Surrogate-model predictions

According to ML-predicted HSE06, the nearest-neighbour pair of one Na atom in an interstitial position and the Be-on-C substitution in 3C-SiC (remark: shallow levels aren't counted) has a transition level above valence band (0/-1) of 0.92 eV.